Neural-network predictions for known or invented materials (not first-principles results):

Within ML-HSE06, the point defect Hᵢ in Pb₄CdF₁₀ (lead cadmium fluoride) in #166 (remark: further charges may be stable) is found to have an acceptor ionization energy (0/-1) of 3.81 eV.